Machine-learning estimates, not calculations

Ce(111) on AlF3(01−12) (rhombohedral trifluoride structure)
functional: ML-predicted r²SCAN+rVV10
remark: this method failed a lab check: a work of adhesion's change between two substrates
interface separation energy: 1.08 J m⁻²

nickel monoaluminide (110) bonded to alumina(11−20) (corundum structure)
functional: ML-predicted r²SCAN+rVV10
remark: this method failed a lab check: a work of adhesion's change between two substrates
interface separation energy: 1.8 J m⁻²

cubic lutetium titanate (100)/orthorhombic ScAlN2(010) [wurtzite (10-10)] interface
functional: ML-predicted r²SCAN+rVV10
work of separation per unit area: 1.54 J m⁻²

cubic LaPd3(110)/orthorhombic silver sulfate (011) interface
functional: ML-predicted r²SCAN+rVV10
remark: this method failed a lab check: work of separation
work of separation per unit area: 2.77 J m⁻²

Cmce KO(111) on Imm2 SrSi6N8(010)
functional: ML-predicted r²SCAN+rVV10
work of separation per unit area: 0.53 J m⁻²

cubic copper tantalum selenide (110)/cubic iron disulfide (100) interface
functional: ML-predicted r²SCAN+rVV10
work of separation per unit area: 0.71 J m⁻²

CuPd(110) on Si2N2O(010) (sinoite structure)
functional: ML-predicted r²SCAN+rVV10
remark: this method failed its lab check
interface separation energy: 2.04 J m⁻²

cubic lanthanum(111)/C15 MgCu2(111) interface
functional: ML-predicted r²SCAN+rVV10
work of separation per unit area: 2.62 J m⁻²

P6/mmm YCo5(11-21) on Pnnm CaBr2(010)
functional: ML-predicted r²SCAN+rVV10
remark: this method failed a lab check: work of separation
work of separation per unit area: 0.73 J m⁻²

tetragonal copper aluminum disulfide (101)/tetragonal InGaP2(100) [zincblende (110)] interface
functional: ML-predicted r²SCAN+rVV10
work of separation per unit area: 0.94 J m⁻²

M'-GdTaO4(010)/orthorhombic ZrGeTe4(010) interface
functional: ML-predicted r²SCAN+rVV10
work of separation per unit area: 0.25 J m⁻²

orthorhombic yttrium orthoaluminate (100)/M-LiTa3O8(110) interface
functional: ML-predicted r²SCAN+rVV10
work of separation per unit area: 1.01 J m⁻²